Neural-network predictions for possibly hypothetical materials (not simulated directly):

We ran an ML model of the study of a defect (r2SCAN, against HSE06's band edges) on interstitial H in BeCN2 (I-4m2) (remark: further charges may be stable) and found that its E_form (mid-gap Fermi level, growth conditions favoring the defect) is 1.9 eV.
When Ti₂Cu₆Si₂Se₉ (C2) is calculated with ML-DFT (r2SCAN), the ε_∞ (r2SCAN) is 10.
When Sr2HfTi3V2O14 (C2) is calculated with ML-r2SCAN+U, the shear modulus G is 60 GPa.
We ran ML-HSE06 + spin-orbit coupling on the In₀.₆₈₇₅Ga₀.₃₁₂₅As₀.₂₅P₀.₇₅/Al₀.₀₆₂₅Ga₀.₉₃₇₅As₀.₇₅Sb₀.₂₅ heterojunction, pseudomorphic on In₀.₇₅Al₀.₂₅As(001) (remark: this method failed a lab check) and found that its valence-band offset (In₀.₆₈₇₅Ga₀.₃₁₂₅As₀.₂₅P₀.₇₅ minus Al₀.₀₆₂₅Ga₀.₉₃₇₅As₀.₇₅Sb₀.₂₅) is -0.5 eV.
When GaSc(BO3)2 (R-3) is calculated with ML-DFT (r2SCAN), the formation energy per atom is -2.8 eV/atom.
When the (211) surface of Zr2Os4AlSb (P4/mmm) is calculated with ML-DFT (r2SCAN), the E_surf is 2.4 J m-2.
We ran an ML model of the study of adsorption in HSE06 (starting from r2SCAN's structures) on Yb₂Al₁₄WAu₁₁(131) (Cmmm) and found that its HSE06 adsorption energy of H is -0.6 eV.
We ran ML-r2SCAN+rVV10 on Ca₂GeO₄(100) (Pnma) on GaN(101̄0) (P6₃mc) (remark: this method failed a lab check) and found that its work of separation W_sep is 1.4 J m-2.